Rough figures, taken from calculations and perturbed at random.

Property: minimum energy found with respect to the nearest pair for charge 0 and defect–defect distance 3.69 Å; system: O-site F adjacent to Zr-site La in monoclinic HfZrO4 (Pc, monoclinic, compositionally ordered alloy); approximate r2SCAN meta-GGA value: about 0.48 eV.
Density functional theory with approximate r2SCAN meta-GGA puts the 3D migration energy barrier Em for Se migration by the vacancy mechanism in Si (Fd-3m, diamond-cubic, on Si's site, paired with a vacancy of Si, charge +1, unpaired electrons: 1) (remark: The lowest form's or the saddle's largest moves, in the smaller cell and then in HSE06, add up to over 0.8 Å, so HSE06's value is less sure) at about 2.2 eV.
The (+1/0) level's depth below the conduction band minimum for a vacant Y site in cubic Y2O3 (remark: the host may rearrange around v_Y(+1)), according to approximate HSE06 hybrid DFT, is 4.82 eV.
If approximate r2SCAN meta-GGA is used for Al on Hf's site next to F on O's site in HfO2 (Pca21), the resulting (0/−2) level relative to the valence band maximum is 4.65 eV.
Evaluating the ideal work of separation for a film of cubic niobium (110) on cubic ThNiSn (110) (remark: this method failed a lab check: work of separation) with approximate r2SCAN+rVV10 gives about 3.17 J/m².
The short answer is that the approximate HSE06 (VASP, unrelaxed) energy of segregation from the bulk for As_Ge at the a-Ti0.50Ge0.50/Ge contact (plane 2, site 2, 4 Ge neighbours, sample 1) is -0.37 eV.
For Hf-site Si adjacent to a vacant Zr site in monoclinic HfZrO4 (Pc, monoclinic, compositionally ordered alloy) (remark: the host may rearrange around Si_Hf–v_Zr(-1); Si_Hf–v_Zr can rearrange into a lower defect; the host may rearrange around v_Zr(-1); v_Zr can rearrange into a lower defect), the pair binding energy for Si_Hf× + Va_Zr′ ⇌ (Si_Hf–Va_Zr)′ (energy cost of separating the pair) at the approximate PBE0 level of theory is about 0.65 eV.
Note that the approximate HSE06 hybrid DFT highest saddle-point energy for solute jumps for migration of the N_O–Va_O pair in zircon-type ZrSiO4 (I41/amd, tetragonal, q=-1) (remark: At the highest saddle the closed shell isn't the lowest electronic state) is 4.08 eV.
Approximate r2SCAN+rVV10 with HSE06 band edges puts the valence band lineup (PrN measured from RbH) for cubic praseodymium nitride (100)/cubic rubidium hydride (100) (remark: 4f levels left out) at about 2.3 eV.
In the case of Al0.625In0.375N/Ga0.125Al0.875N, pseudomorphic on GaN(0001), the conduction band lineup (Al0.875Ga0.125N measured from In0.375Al0.625N) from approximate HSE06 with spin–orbit coupling is about 1.7 eV.
Approximate r2SCAN+rVV10 with HSE06 band edges puts the valence band lineup (PbI2 measured from GaGeTe) for GaGeTe on PbI2 (remark: this method failed a lab check: barrier for holes) at -1.4 eV.
